Rough figures, taken from calculations and perturbed at random

When Ti on Hf's site next to interstitial Li in monoclinic HfO2 (space group P21/c) is calculated with approximate HSE06 hybrid DFT, the E_bind (Fermi level in the middle of the gap, > 0 is attractive) is 0.45 eV. We ran approximate HSE06 hybrid DFT on a nearest-neighbor Be_{Si}–Mg_{Si} pair in 4H-SiC and found that its (−3/−2) defect level above the top of the valence band is 1.62 eV. When Arᵢ diffusion in monoclinic ZrO₂ (net charge 0) is calculated with approximate HSE06 hybrid DFT, the migration energy in the (1 0 0) plane is 2.82 eV.